# Approximate values from a learned model

1. film of NdZn(100) on yttrium orthoaluminate (100): ML-r2SCAN+rVV10 with HSE06 band edges (remark: this method failed a lab check; 4f levels left out) E_c − E_F at the interface 2.37 eV
2. P42/mnm CrO2(100) on C2/c LaNbO4(010): ML-r2SCAN+rVV10 with HSE06 band edges (remark: this method failed a lab check) E_c − E_F at the interface 3.44 eV
3. film of Nb2Se(001) on arsenic telluride (001): ML-r2SCAN+rVV10 with HSE06 band edges (remark: this method failed a lab check) E_c − E_F at the interface 0.19 eV
4. film of titanium monoselenide (10-10) on potassium zinc fluoride (110), fit 2: ML-r2SCAN+rVV10 with HSE06 band edges (remark: this method failed a lab check) E_c − E_F at the interface 1.11 eV
5. P63/mmc Ta3AlC2(0001) on I-42d CuGaS2(101): ML-r2SCAN+rVV10 with HSE06 band edges (remark: this method failed a lab check) E_c − E_F at the interface 1.01 eV
6. film of TaRu(110) on SrMg2As2(0001): ML-r2SCAN+rVV10 with HSE06 band edges (remark: this method failed a lab check) E_c − E_F at the interface 0.43 eV
7. Pmmn RuB2(110) on Pnma Sb2S3(100): ML-r2SCAN+rVV10 with HSE06 band edges (remark: this method failed a lab check) E_c − E_F at the interface 0.70 eV
8. film of Pt2Te3(0001) on chromium disilicide (10-10): ML-r2SCAN+rVV10 with HSE06 band edges (remark: this method failed a lab check) E_c − E_F at the interface 1.09 eV
9. C2/m Ni3Sn4(100) on P-62m SrAs(10-10): ML-r2SCAN+rVV10 with HSE06 band edges (remark: this method failed a lab check) E_c − E_F at the interface 0.05 eV
10. Cmcm Y3Ge4(001) on R-3c NdAlO3(10-14): ML-r2SCAN+rVV10 with HSE06 band edges (remark: this method failed a lab check; 4f levels left out) E_c − E_F at the interface 1.31 eV
11. film of diniobium carbide (100) on tellurium(10-10): ML-r2SCAN+rVV10 with HSE06 band edges (remark: this method failed a lab check) E_c − E_F at the interface 0.36 eV
12. film of gold(110) on magnesium aluminate (100), fit 2: ML-r2SCAN+rVV10 with HSE06 band edges (remark: this method failed a lab check) E_c − E_F at the interface 3.57 eV
13. Fddd TiSi2(010) on P42/mbc PdSe(100): ML-r2SCAN+rVV10 with HSE06 band edges (remark: this method failed a lab check) E_c − E_F at the interface 0.16 eV
14. film of dimolybdenum nitride (001) on tetragonal germanium dioxide (110), fit 2: ML-r2SCAN+rVV10 with HSE06 band edges (remark: this method failed a lab check) E_c − E_F at the interface 0.36 eV
15. film of niobium triselenide (10-2) on lithium cyanamide (101): ML-r2SCAN+rVV10 with HSE06 band edges (remark: this method failed a lab check) E_c − E_F at the interface 3.99 eV
16. P63/mmc Re(10-10) on Pm-3m BaSnO3(110), fit 2: ML-r2SCAN+rVV10 with HSE06 band edges (remark: this method failed a lab check) E_c − E_F at the interface -0.55 eV
17. film of Ru7B3(0001) on ceria(111): ML-r2SCAN+rVV10 with HSE06 band edges (remark: this method failed a lab check) E_c − E_F at the interface 0.78 eV
18. film of niobium(110) on magnesium aluminate (110): ML-r2SCAN+rVV10 with HSE06 band edges (remark: this method failed a lab check) E_c − E_F at the interface 2.80 eV
19. film of Mn5Ge3(0001) on indium arsenide (110): ML-r2SCAN+rVV10 with HSE06 band edges (remark: this method failed a lab check) E_c − E_F at the interface -0.34 eV
20. Pm-3m LaZn(100) on P21/c Pb2O3(10-1): ML-r2SCAN+rVV10 with HSE06 band edges (remark: this method failed a lab check) E_c − E_F at the interface 0.04 eV
21. film of platinum(100) on zinc pyrovanadate (111): ML-r2SCAN+rVV10 with HSE06 band edges (remark: this method failed a lab check) E_c − E_F at the interface 0.71 eV
22. Pm-3n Nb3Ge(111) on R-3m KHoS2(0001): ML-r2SCAN+rVV10 with HSE06 band edges (remark: this method failed a lab check; 4f levels left out) E_c − E_F at the interface 1.15 eV
23. film of Ir3Si4(100) on tribarium silicate (001): ML-r2SCAN+rVV10 with HSE06 band edges (remark: this method failed a lab check) E_c − E_F at the interface 2.53 eV
24. film of zirconium dodecaboride (110) on orthorhombic yttrium indium oxide (100): ML-r2SCAN+rVV10 with HSE06 band edges (remark: this method failed a lab check) E_c − E_F at the interface 0.87 eV
25. film of zirconium(10-10) on gallium antimonide (110): ML-r2SCAN+rVV10 with HSE06 band edges (remark: this method failed a lab check) E_c − E_F at the interface 0.44 eV
26. P63/mmc Ru(0001) on Cmcm InPO4(001): ML-r2SCAN+rVV10 with HSE06 band edges (remark: this method failed a lab check) E_c − E_F at the interface 1.98 eV
27. film of Co2FeAl(111) on zinc aluminate (100): ML-r2SCAN+rVV10 with HSE06 band edges (remark: this method failed a lab check) E_c − E_F at the interface 2.62 eV
28. P63/mmc C(0001) on P-3m1 Ge2As2Te5(0001): ML-r2SCAN+rVV10 with HSE06 band edges (remark: this method failed a lab check) E_c − E_F at the interface 0.17 eV
29. film of TbMg(100) on iron diarsenide (010): ML-r2SCAN+rVV10 with HSE06 band edges (remark: this method failed a lab check; 4f levels left out) E_c − E_F at the interface 0.48 eV
30. Pm-3m PrMg(100) on Pna21 LiB3O5(210): ML-r2SCAN+rVV10 with HSE06 band edges (remark: this method failed a lab check; 4f levels left out) E_c − E_F at the interface 2.26 eV
31. film of Pt3Te4(0001) on palladium thiophosphate (0001): ML-r2SCAN+rVV10 with HSE06 band edges (remark: this method failed a lab check) E_c − E_F at the interface 0.48 eV
32. film of tantalum ditelluride (20-1) on triclinic HZO(001) [baddeleyite (001)]: ML-r2SCAN+rVV10 with HSE06 band edges (remark: this method failed a lab check) E_c − E_F at the interface 2.39 eV